Surrogate-model predictions

## 4H-SiC (P63mc), Ag on C's site next to Al on Si's site
ML-DFT-HSE06 results
remark: shallow levels aren't counted
charge-state transition level (-1/-2) referenced to the VBM: 2.05 eV

## monoclinic hafnium oxide (P2₁/c), Y(Hf)-Naᵢ complex
ML-predicted DFT-HSE06 results
remark: shallow levels aren't counted
charge-state transition level (0/-1) under the CBM: 0.04 eV